compound & space group & functional & remark & result \\
\hline
MnMo₂O₅ & Cmcm & ML-r2SCAN+U & - & ΔE to next CB (same spin) 0.02 eV \\
Y/AlN(101̄0) contact & - & ML-r2SCAN with HSE06 band edges & this method failed a lab check & Schottky barrier height for holes 3.28 eV \\
AgAs₂Cr₂S₄ & P3̄m1 & ML-DFT (r2SCAN) & - & second-order elastic constant C33 88 GPa \\
Ge₄Pt₃Sr₃ & P4/m & ML-DFT (r2SCAN) & - & second-order elastic constant C13 56 GPa \\
CdOSeSr & Cmc2₁ & ML-DFT (r2SCAN) & - & max. thickness-shear k² 8.9 % \\
PtIn3 & Pm-3m & ML-DFT (r2SCAN) & - & phonon free energy Fph(50 K) 16.2 meV atom⁻¹ \\
CuZnAs2O7 & P1 & ML-r2SCAN+U shifted to the HSE06 gap & - & α_dir(589 nm) 0.0 per μm \\
O₁₁Sb₂Se₂ & C2/c & ML-DFT (r2SCAN) & - & stabilisation energy of the electron polaron 130 meV \\